Estimates, from a fitted model

For each compound: ML-estimated band gap [electron volts]; ML-estimated thermal conductivity k [W/(m K)]; ML-estimated bulk modulus [gigapascals]; ML-estimated melting point [kelvin]; ML-estimated modulus of elasticity [GPa]
Sr2V2(GeO5)3, 2.82 2.12 75 1316 96
Sn0.98Ga0.02O2, 3.87 67 212 2106 259
NbAgTe0.02Se1.98O7, 3.06 1.48 44.1 985 84
S0.92Te0.08, 2.32 1.29 11.1 427 18.3
Y0.6B0.4GaO3, 5.24 3.87 163 1830 186
DyH3, 2.55 6.5 89 1400 133
NaFeP4O12, 3.09 2.98 52 1028 81
CsSrAsSe4, 1.97 0.71 18.1 940 22.6
Pt0.9Mo0.1AlB14, 1.60 27.0 211 1890 368
Zn0.9Ga0.1O, 3.35 15.4 141 1965 120
RbGaTe2O6, 4.04 1.37 37.4 1072 56
Ca2YCoS5, 1.45 1.32 61 1508 79
Tb8CoTe13Cl, 0.59 0.74 53 1560 68
Cs2Ti2Cu2Se5, 0.80 0.70 30.4 1235 45.2
AgAl0.1Ga0.9O2 (Pna21), 2.28 1.47 104 1359 62
Li2EuSnS4, 2.25 1.90 41.1 1270 56
Rh2(SO4)3, 2.56 6.5 62 1069 104
Li3CeAs2, 0.93 2.85 49.9 1470 91
Ba2LaGaTe5, 1.15 0.59 32.3 1384 42.3
K1.7Al0.3O3, 3.69 1.08 36.4 907 35.0
Sr4Bi6O13, 2.77 1.30 45.7 1242 63
Co6S5Cl2, 1.13 4.86 53 1178 76
TeMo2Se2.98S0.02, 1.40 14.6 48.0 1458 79
Na3As5H24O26 (P-1), 5.47 1.32 28.3 541 37.8
Na2PS2.9As0.1, 3.25 1.11 24.0 863 29.8
Rb3K(WO4)2, 5.53 1.19 27.4 1155 29.0
Sc2ZnTe4, 0.59 1.52 43.3 1443 55
K2ZnGe5S12, 3.05 1.10 25.0 933 36.8
PbTe0.45Se0.35S0.16Fe0.04, 0.32 0.87 45.3 1134 61
Ba0.4Sr1.6CaN2, 1.93 1.51 59 1432 73
In1.7Cu0.22Se2.78, 1.21 1.88 35.0 1204 41.8
AsOs0.75SCl0.25, 1.45 6.6 107 1392 162